Within ML-r2SCAN+U, orthorhombic NbPO$_{4}$ in Pnma, #62 is found to have a minimum lattice thermal conductivity of 1.41 W/m-K.